Estimated by a model fitted to DFT

ML-predicted r2SCAN predicts that Fe migration by the interstitial mechanism in SnO2 in P42/mnm (rutile, charge +3) has a migration barrier of 0.58 eV.

ML-predicted r2SCAN predicts that diffusion of interstitial Pt in zinc blende ZnTe (charge state +2) has a migration barrier of 0.79 eV.

estimated HSE06 gives the Ga–Be complex (Ga<sub>Si</sub>–Be<sub>Si</sub>) in alpha-quartz SiO<sub>2</sub> (remark: shallow levels aren't counted) a (0/1−) CTL below the CBM of 5.81 eV.

surrogate HSE06 predicts that the As–Al complex (As<sub>Ga</sub>–Al<sub>Ga</sub>) in zinc blende GaAs (remark: shallow levels aren't counted) has a (1+/0) CTL below the CBM of 0.55 eV.

ML-r2SCAN gives diffusion of the N<sub>F</sub>-V<sub>F</sub> complex in fluorite-type CaF<sub>2</sub> (charge state -1) a migration barrier of 1.46 eV.

surrogate HSE06 predicts that the N–La complex (N<sub>i</sub>–La<sub>Sc</sub>) in cubic Sc<sub>2</sub>O<sub>3</sub> (remark: shallow levels aren't counted) has a (1+/0) CTL above the VBM of 2.55 eV.

surrogate HSE06 predicts that the Mg–F complex (Mg<sub>Zr</sub>–F<sub>O</sub>) in HfZrO<sub>4</sub> in Pc (atomically ordered alloy) (remark: shallow levels aren't counted) has a (1+/1−) CTL above the VBM of 1 eV.

surrogate HSE06 gives the F–Ta complex (F<sub>i</sub>–Ta<sub>In</sub>) in c-In<sub>2</sub>O<sub>3</sub> an association energy for Ta<sub>In</sub>[2+] + F<sub>i</sub>[0] ⇌ (Ta<sub>In</sub>-F<sub>i</sub>)[2+] (> 0 is attractive) of 0.31 eV.

ML-estimated r2SCAN predicts that diffusion of interstitial Se in zircon-type HfSiO<sub>4</sub> (charge state 0) has a migration barrier of 0.49 eV.

ML-HSE06 predicts that the S–Mg complex (S<sub>i</sub>–Mg<sub>W</sub>) in tungstenite (WS<sub>2</sub>) in P6<sub>3</sub>/mmc (remark: shallow levels aren't counted) has a (1−/2−) CTL above the VBM of 0.86 eV.

surrogate HSE06 predicts that diffusion of interstitial Al in ordered zinc blende SiGe (charge state -1) has a migration barrier of 1.18 eV.

estimated r2SCAN predicts that diffusion of the S<sub>O</sub>-V<sub>O</sub> complex in bixbyite Y<sub>2</sub>O<sub>3</sub> (charge state 0) has a migration barrier of 2.81 eV.

ML-estimated HSE06 gives N on Ge's site next to interstitial Li in diamond-cubic Ge in Fd-3m an association energy for N<sub>Ge</sub>[1−] + Li<sub>i</sub>[1+] ⇌ (N<sub>Ge</sub>-Li<sub>i</sub>)[0] (> 0 is attractive) of 0.98 eV.

estimated HSE06 predicts that the Ni–Ta complex (Ni<sub>i</sub>–Ta<sub>Hf</sub>) in o-HfO<sub>2</sub> in Pca2<sub>1</sub> has an association energy for Ta<sub>Hf</sub>[1+] + Ni<sub>i</sub>[0] ⇌ (Ta<sub>Hf</sub>-Ni<sub>i</sub>)[1+] (> 0 is attractive) of 0.39 eV.

ML-HSE06 gives Be on C's site next to interstitial Cu in 4H-SiC in P63mc an association energy for Be<sub>C</sub>[2−] + Cu<sub>i</sub>[1+] ⇌ (Be<sub>C</sub>-Cu<sub>i</sub>)[1−] (> 0 is attractive) of 2.04 eV.

estimated HSE06 gives the F–Cu complex (F<sub>i</sub>–Cu<sub>Zr</sub>) in monoclinic ZrO<sub>2</sub> in P2<sub>1</sub>/c an association energy for Cu<sub>Zr</sub>[3−] + F<sub>i</sub>[1−] ⇌ (Cu<sub>Zr</sub>-F<sub>i</sub>)[4−] (> 0 is attractive) of -0.06 eV.

surrogate HSE06 gives the Na–Si complex (Na<sub>i</sub>–Si<sub>Be</sub>) in α-BeO (remark: shallow levels aren't counted) a (1+/1−) CTL above the VBM of 7.34 eV.

ML-r2SCAN gives diffusion of interstitial Nb in rutile GeO<sub>2</sub> (charge state +5) a migration barrier of 1.47 eV.

estimated HSE06 predicts that the F–As complex (F<sub>O</sub>–As<sub>La</sub>) in hexagonal La<sub>2</sub>O<sub>3</sub> has an association energy for As<sub>La</sub>[2+] + F<sub>O</sub>[1+] ⇌ (As<sub>La</sub>-F<sub>O</sub>)[3+] (> 0 is attractive) of 0.18 eV.

ML-predicted HSE06 predicts that the Ge–Cu complex (Ge<sub>Ga</sub>–Cu<sub>Ga</sub>) in beta-Ga<sub>2</sub>O<sub>3</sub> has an association energy for Cu<sub>Ga</sub>[2−] + Ge<sub>Ga</sub>[1+] ⇌ (Cu<sub>Ga</sub>-Ge<sub>Ga</sub>)[1−] (> 0 is attractive) of 0.92 eV.

ML-predicted r2SCAN gives diffusion of the P<sub>Al</sub>-V<sub>Al</sub> complex in corundum Al<sub>2</sub>O<sub>3</sub> (charge state -3) a migration barrier of 2.65 eV.

surrogate HSE06 gives diffusion of interstitial N in rhombohedral LaAlO<sub>3</sub> (charge state +1) a migration barrier of 1.9 eV.

ML-estimated HSE06 predicts that the Hf–Fe complex (Hf<sub>Mg</sub>–Fe<sub>Mg</sub>) in periclase (MgO) (remark: shallow levels aren't counted) has a (2+/1+) CTL above the VBM of 4.95 eV.

ML-estimated HSE06 predicts that the W–Al complex (W<sub>Ga</sub>–Al<sub>In</sub>) in CuAu-I ordered InGaAs<sub>2</sub> in P-4m2 (atomically ordered alloy) has an association energy for neutral pair from neutral constituents (> 0 is attractive) of -0.03 eV.

ML-predicted HSE06 predicts that Cd on Zn's site next to Sn on Ga's site in InGaZnO4 in P2/m (an ordered alloy) has an association energy for neutral pair from neutral constituents (> 0 is attractive) of 0.01 eV.

estimated r2SCAN gives Ca migration by the vacancy mechanism in BAs in F-43m (zinc-blende, on B's site, paired with a vacancy of B, charge -4) a migration barrier of 3.77 eV.

ML-predicted HSE06 gives Mn on Ga's site next to interstitial C in wurtzite GaN in P63mc an association energy for Mn<sub>Ga</sub>[0] + C<sub>i</sub>[2+] ⇌ (Mn<sub>Ga</sub>-C<sub>i</sub>)[2+] (> 0 is attractive) of 0.84 eV.

ML-HSE06 gives interstitial F next to interstitial Ni in zinc-blende CdTe in F-43m an association energy for F<sub>i</sub>[1−] + Ni<sub>i</sub>[0] ⇌ (F<sub>i</sub>-Ni<sub>i</sub>)[1−] (> 0 is attractive) of 0.19 eV.

ML-HSE06 predicts that the Be–vacancy complex (Be<sub>i</sub>–V<sub>N</sub>) in sinoite (Si<sub>2</sub>N<sub>2</sub>O) (remark: shallow levels aren't counted) has a (3+/1+) CTL above the VBM of 0.7 eV.

ML-HSE06 gives the Si–Cu complex (Si<sub>Mo</sub>–Cu<sub>Mo</sub>) in molybdenite (MoS<sub>2</sub>) in P6<sub>3</sub>/mmc an association energy for neutral pair from neutral constituents (> 0 is attractive) of 0.58 eV.

surrogate r2SCAN predicts that diffusion of interstitial Ge in zinc blende ZnSe (charge state +2) has a migration barrier of 0.87 eV.

ML-predicted r2SCAN predicts that diffusion of interstitial O in diamond-cubic C (charge state 0) has a migration barrier of 4.05 eV.